Predictions of a model fitted to DFT for possibly hypothetical materials

When amorphous cobalt-zirconium-boron (65 at.% Co, 20 at.% Zr and 15 at.% B) is calculated with ML-DFT-r2SCAN (remark: a learned potential made the glass), the ρ is 7.92 g/cc.

We ran ML-r2SCAN+rVV10 on non-crystalline germanium-tellurium-selenium (13 at.% Ge, 72 at.% Te and 15 at.% Se) (remark: a learned potential made the glass) and found that its ρ is 5.35 g/cc.

We ran ML-r2SCAN+rVV10 on non-crystalline zirconium-tellurium-selenium (18 at.% Zr, 17 at.% Te and 65 at.% Se) (remark: a learned potential made the glass) and found that its ρ is 4.91 g/cc.

We ran ML-r2SCAN+rVV10 on non-crystalline tin-cobalt-tellurium (36 at.% Sn, 28 at.% Co and 36 at.% Te) (remark: a learned potential made the glass) and found that its ρ is 6.57 g/cc.

We ran ML-r2SCAN+rVV10 on non-crystalline In₂₆.₂Si₆.₃Nb₄.₄O₆₃ (remark: a learned potential made the glass) and found that its ρ is 5.87 g/cc.

We ran ML-r2SCAN+rVV10 on amorphous Fe76Si24 oxynitride with 25% N (remark: a learned potential made the glass) and found that its ρ is 4.47 g/cc.

When amorphous In9Te81Se10 is calculated with ML-r2SCAN+rVV10 (remark: a learned potential made the glass), the ρ is 5.70 g/cc.

We ran ML-r2SCAN+rVV10 on non-crystalline Sn₁₉Si₁₁.₅In₃.₄O₆₆.₁ (remark: a learned potential made the glass) and found that its ρ is 5.08 g/cc.

We ran ML-r2SCAN+rVV10 on non-crystalline Si₁₉.₈In₁₄.₂Na₃.₄O₆₂.₆ (remark: a learned potential made the glass) and found that its ρ is 4.01 g/cc.

We ran ML-r2SCAN+rVV10 on non-crystalline germanium-tellurium-selenium (54 at.% Ge, 10 at.% Te and 36 at.% Se) (remark: a learned potential made the glass) and found that its ρ is 4.99 g/cc.

We ran ML-r2SCAN+rVV10 on non-crystalline indium-arsenic-antimony-selenium (20 at.% In, 24 at.% As, 36 at.% Sb and 20 at.% Se) (remark: a learned potential made the glass) and found that its ρ is 5.84 g/cc.

We ran ML-r2SCAN+rVV10 on non-crystalline indium-germanium-tellurium-selenium (14 at.% In, 43 at.% Ge, 18 at.% Te and 25 at.% Se) (remark: a learned potential made the glass) and found that its ρ is 5.40 g/cc.

When non-crystalline Si₂₂Al₆.₂Ge₆.₂O₆₅.₆ is calculated with ML-r2SCAN+rVV10 (remark: a learned potential made the glass), the ρ is 2.58 g/cc.

When amorphous Hf39Nb30La20Ti11 oxide is calculated with ML-r2SCAN+rVV10 (remark: a learned potential made the glass), the ρ is 6.66 g/cc.

We ran ML-r2SCAN+rVV10 on amorphous In66Sn25Mg9 oxide (remark: a learned potential made the glass) and found that its ρ is 6.58 g/cc.

When amorphous Hf66Pb34 oxide is calculated with ML-r2SCAN+rVV10 (remark: a learned potential made the glass), the ρ is 8.96 g/cc.